Surrogate-model predictions

crystal, theory, interfacial work of separation [J m-2]
α-Co₂Si(100)/cubic HfRu(100) junction, ML-r2SCAN+rVV10, 6
Fm-3m Rh(110) on Fm-3m Cu(110), ML-r2SCAN+rVV10, 4.1